At the ML-DFT-HSE06 level, the (101̄0) surface plane of 2H-copper(I) chromite (from the bulk band edges) shows an ionization potential of 6.0 eV. At the ML-DFT-HSE06 level, the (101̄) surface plane of Y₂NBr₃ in C2/m (from the bulk band edges) shows an ionization potential of 6.6 eV.